Machine-learning estimates, not calculations

{"formula": "Im-3m Mo(110) on top of Pbcm TlF(100)", "xc": "ML-estimated r2SCAN+rVV10", "remark": "this method failed a lab check: work of separation", "interface separation energy [J/m²]": 0.8}
{"formula": "C2/m CuAl(10-1) on Pnma SrCaGe(001)", "xc": "ML-estimated r2SCAN+rVV10", "remark": "this method failed a lab check: work of separation", "interface separation energy [J/m²]": 1.7}